formula & space group & theory & estimated energy band gap [eV] \\
\hline
BaHfMoO6 & P312 & ML-r²SCAN & 2.85 \\
Mg$_2$GaSn$_4$ & I4/mmm & ML-r²SCAN & 0.00 \\
EuZnH$_4$ & Pnma & ML-r²SCAN & 0.39 \\
BaSrZn$_2$Pb$_2$S$_8$ & C2 & ML-TASK & 1.78 \\
Fe2TiGa3(SiO4)6 & P1 & ML-r2SCAN+U & 0.36 \\
CsTe(PO$_4$)$_2$ & C2/m & ML-r2SCAN+U & 0.70 \\
HfV$_2$O$_7$ & C2/c & ML-r²SCAN & 3.02 \\
FeLaSe$_3$ & Fmm2 & ML-r2SCAN+rVV10 & 0.44 \\